Estimates for ideal, clean interfaces

| compound | method | remark | work of separation [J/m2] |
|---|---|---|---|
| CoAsS(010) with a hexagonal MoS₂(0001) overlayer | ML-estimated r²SCAN+rVV10 | - | 0.32 |
| Li(110)/Ga₂O₃(112̄0) (corundum structure) interface | ML-estimated r²SCAN+rVV10 | this method failed a lab check: a work of adhesion's change between two substrates | 2.48 |
| BaHBr(001) with a cubic GeTe(100) overlayer | ML-estimated r²SCAN+rVV10 | - | 0.23 |
| Ag(100) with a ScNi₂(111) overlayer | ML-estimated r²SCAN+rVV10 | - | 2.6 |
| TaB₂(0001) with a CoSi₂(111) overlayer | ML-estimated r²SCAN+rVV10 | - | 4.22 |
| P63/m Nb3Te4(10-10) on R-3c Ni3C(11-23) | ML-estimated r²SCAN+rVV10 | - | 1.97 |
| Ca₂Si(011) with a TiSi(110) overlayer | ML-estimated r²SCAN+rVV10 | this method failed a lab check: work of separation | 1.81 |
| Fdd2 Y3Ge5(011) on Pnma Ir3Si4(100) | ML-estimated r²SCAN+rVV10 | - | 2.49 |
| Pnma FeB(001) on P21/c Ca3WO6(001) | ML-estimated r²SCAN+rVV10 | this method failed a lab check: work of separation | 1.79 |
| Ru(0001) with a Bi(0001) overlayer | ML-estimated r²SCAN+rVV10 | - | 1.6 |
| RbHoO₂(0001) with a RuAl(110) overlayer | ML-estimated r²SCAN+rVV10 | this method failed a lab check: work of separation | 0.42 |
| Pm-3m CoGa(110) on Fd-3m Si(110) | ML-estimated r²SCAN+rVV10 | this method failed a lab check: work of separation | 2.75 |